Output of a DFT surrogate for possibly hypothetical materials

Calculations on triclinic Ge4NP15Si4Zn8 (P1) (absolute temperature 300 K) with ML-DFT-r2SCAN yield a median free path (heat carriers) of 476 nm. Calculations on hexagonal Ba3C3N3Rh (P6_3/m) (absolute temperature 300 K) with ML-DFT-r2SCAN yield a median free path (heat carriers) of 33.0 nm. With ML-r2SCAN+U, we obtain for Na3Cu2WO6 (C2/m) (at 300 K) a median free path (heat carriers) of 13.5 nm. With ML-r2SCAN+U, we obtain for rhombohedral CoKNi2O4 (R3) (absolute temperature 300 K) a median free path (heat carriers) of 45 nm. With ML-DFT-r2SCAN, we obtain for trigonal Ca9Ge3P2 (P-3m1) (absolute temperature 300 K) a median free path (heat carriers) of 12.6 nm. With ML-DFT-r2SCAN, we obtain for rhombohedral O6PtRa3Zn (R-3c) (absolute temperature 300 K) a median free path (heat carriers) of 18.8 nm. Calculations on monoclinic IrO6Sr3 (P2_1/c) (absolute temperature 300 K) with ML-DFT-r2SCAN yield a median free path (heat carriers) of 17.5 nm. With ML-r2SCAN+rVV10, we obtain for triclinic Ba9Ca2MgTe12 (P1) (absolute temperature 300 K) a median free path (heat carriers) of 26.7 nm.